This document contains no calculations or measurements, only machine-learned estimates of what each named method would give. Some random noise has been added.

With the surrogate HSE06 functional, the binding energy for the nearest-neighbour pair of Bi at a site normally held by Si and Cu occupying one Ge site in SiGe (F-43m) (remark: all defects neutral) works out to about 1.8 eV.
[surrogate HSE06] The neutral complex binding energy for the H_S substitutional defect and substitutional Ba on the Mo site on neighbouring sites in monolayer MoS2 is 2.3 eV.
According to surrogate r2SCAN, the segregation energy (dopant energy at the best interface site minus that inside the semiconductor) for a single Sc interstitial at the junction of RhGa and SiGe(110) (remark: an idealized interface) equals about -2.8 eV.
Surrogate r2SCAN solute segregation energy (energy with the dopant at its preferred interface site less that with it in the semiconductor) for an extra Mn atom between lattice sites at the Si(001) face beneath a layer of amorphous Zn0.7Zr0.3O1.3 (remark: an idealized interface; a learned potential made the glass): about 0.3 eV.
Using surrogate HSE06, we find that the pair dissociation energy (energy needed to split the neutral pair into isolated neutral defects) for a defect pair in zinc-blende ZnTe with one Pd atom in place of a host Zn atom next to H at a site normally held by Te is 1.35 eV.
Within the surrogate r2SCAN approximation, the energy of segregation (dopant at the optimal interface site minus dopant in the semiconductor) for substitutional Ge on the Si site at the interface between Y2Au (relaxed from COD 2018284) and Si(001) (remark: an idealized interface) takes the value -0.2 eV.
The surrogate r2SCAN number for the relaxed separation work (lower of the values for leaving the impurity on the film or on the substrate) of an interface holding a sheet density of 1.3e15 F atoms per cm² between TiN(001) and HfO2(101) (tetragonal zirconia structure) (remark: not checked against measurements) is 0.11 J/m².
The predicted neutral binding energy (referenced to the two isolated neutral defects, positive if pairing is favoured) for Re occupying one Ge site in the first coordination shell of the Li-on-Ge substitution in Ge, using surrogate HSE06, is 1.7 eV.
Checked the surrogate r2SCAN work of separation (relaxed, with the impurity staying on whichever surface gives the lower energy) for Ag(111) on Hf-ended aluminium diboride-type HfB2(0001) with N impurities at 8.4e14 cm⁻² between them (remark: not checked against measurements) and got 1.1 J/m2.
For the nearest-neighbour pair of a single Zr atom replacing Si and one Cu atom in place of a host N atom in orthorhombic Si2N2O, the pair stabilization energy (energy saved by combining two neutral defects into a neutral complex) at the surrogate HSE06 level of theory is about 1.0 eV.
Entry for Al substituting for Si where Rh2Ge (Co2Si type) meets Si(001) (remark: an idealized interface): surrogate r2SCAN segregation energy (energy change on moving the dopant from inside the semiconductor to its most stable interface site) = about -1.1 eV.
